| Crystal | Space group | System | Functional | Remark | Result |
|---|---|---|---|---|---|
| Co3Ba/amorphous zirconia gate stack, interfacial oxygen 4.5 nm⁻² | - | - | ML-r2SCAN meta-GGA | a learned potential made the glass; this method failed a lab check | effective work function 3.6 eV |
| Ca2YHf4Bi5 | P2/m, no. 10 | - | ML-r²SCAN+rVV10 | - | plasma frequency 2.6 eV |
| a-Sb14Te86 | - | - | ML-r²SCAN+D3 | a learned potential made the glass | formation energy 0.1 eV/atom |
| a-Ge27Sb23Sn35Se15 | - | - | ML-r²SCAN with HSE06's shift | a learned potential made the glass; this method failed a lab check | predicted Tauc gap 0.3 eV |
| SrLa | P63/mmc, no. 194 | - | ML-r2SCAN meta-GGA | - | bulk modulus 17 GPa |
| vanadium dihydride contact to aluminum phosphide (001) | - | - | ML-r2SCAN meta-GGA | - | interface energy 1.1 J/m² |
| palladium ditelluride/monolayer MoSSe (S side down) junction | - | - | ML-r²SCAN+rVV10 | - | unrelaxed work of separation 0.3 J/m² |
| LaMg2Al10 | R32, no. 155 | - | ML-r2SCAN meta-GGA | - | bulk modulus 72 GPa |
| RaMn(AsO4)2 | C2/m, no. 12 | (20-1) surface, from the bulk band edges | ML-r²SCAN+U+rVV10 | - | ionization potential 7.9 eV |
| film of barium orthostannate (001) on silver indium oxide (01-12) | - | - | ML-r²SCAN+rVV10 with HSE06 band edges | - | valence offset (film less substrate) -0.7 eV |
| a-Si26C31H43 (density 1.573 g/cm³) | - | - | ML-r²SCAN+rVV10 | a learned potential made the glass | Young's modulus 59 GPa |
| CdMgSi2P4 | I-4, no. 82 | - | ML-r2SCAN meta-GGA | - | static dielectric constant 11 |